Learned estimates of DFT results for materials that may not exist (not first-principles results)

compound, space group, system, theory, remark, result
BaPdAl3, Imma, -, ML-DFT-r2SCAN, -, ρλ product along the least favorable axis 36.8 ×10⁻¹⁶ Ω m²
CaCo₂Mn₂O₈, Imm2, for T = 300 K, ML-r²SCAN+U, -, isochoric volumetric heat capacity 2.67 MJ/(m³ K)
PmTaBr₈, P4/mmm, -, ML-r²SCAN+rVV10, -, energy difference between the first and second conduction bands 0.06 eV
Ge₃MoSe₆, P2/c, -, ML-r²SCAN+rVV10, -, estimated band gap with SOC 0.11 eV
HfSc5AlGa2CuSn2, Amm2, -, ML-DFT-r2SCAN, -, DOS at EF 0.63 per eV per atom
BaSr5Ag, P21/m, -, ML-DFT-r2SCAN, -, R(650 nm) 66.6 %
ScNi on F-terminated diamond(001), -, -, ML-r²SCAN with HSE06 band edges, this method failed a lab check, p-type SBH 4.75 eV
ScAgSe₂, C2/m, -, ML-DFT-r2SCAN, -, integrated molar absorption coefficient of the strongest IR band 544 km/mol
ScV₄O₈, C2, -, ML-r²SCAN+U, -, density of states effective mass for electrons 6.4 m₀
Mg2GeAl, R3m, -, ML-optB86b-vdW, -, mass density 3.06 g/cc
SrMnCl₄, Cmcm, -, ML-r²SCAN+U shifted to the HSE06 gap, -, zero-frequency electronic birefringence Δn(0) 0.034
In₆BiSbPd₂₄, P2/c, -, ML-DFT-r2SCAN, -, square root of the mean-square Fermi velocity 4.45 ×10⁵ m/s
HfTbH4, P4/mmm, -, ML-DFT-r2SCAN, 4f moments left out, magnetic moment per atom 0.000 Bohr magnetons per atom
Zn₂Sr₁₃, P1̄, -, ML-DFT-r2SCAN, -, elastic stiffness constant C66 9.0 GPa
Zr₃NbAlSi₃Pt₄, P1, -, ML-DFT-r2SCAN, -, Fröhlich α (holes) 0.33
BaP₂Sb₂O₉, I4/mmm, -, ML-r²SCAN shifted to the HSE06 gap, -, zero-frequency electronic birefringence Δn(0) 0.091
"hexagonal AuSn(101̄0)/cubic SrSe(100), lattice match 2", -, -, ML-r²SCAN+rVV10 with HSE06 band edges, this method failed a lab check, p-type SBH 1.62 eV
La₂Mn₂Pd, Cmce, -, ML-DFT-r2SCAN, -, magnetic moment per atom 0.001 Bohr magnetons per atom
K₂Rb₃LiI₂O₂, R3m, -, ML-DFT-HSE06, -, estimated minimum vertical band gap in the presence of SOC 2.93 eV
Mg5GdO6, C2/m, at 300 K, ML-r²SCAN+U, -, median phonon group velocity (heat-carrying modes) 4.18 km s⁻¹
WCr, Pm3̄m, -, ML-DFT-r2SCAN, -, longitudinal sound velocity 5.81 km s⁻¹
W₄Sc₃Mn, P4/mmm, -, ML-DFT-r2SCAN, -, ⟨ε2^inter⟩ (800–2500 nm) 42.3
Mn₅Ag₄As₄, I4/m, -, ML-DFT-r2SCAN, -, real permittivity ε′ at 633 nm 4.8
InAs/Al₀.₁₈₇₅Ga₀.₈₁₂₅Sb interface on a (001) In₀.₀₆₂₅Al₀.₄₃₇₅Ga₀.₅As₀.₅Sb₀.₅ substrate, -, -, ML-HSE06+SOC, -, estimated band gap of InAs 0.322 eV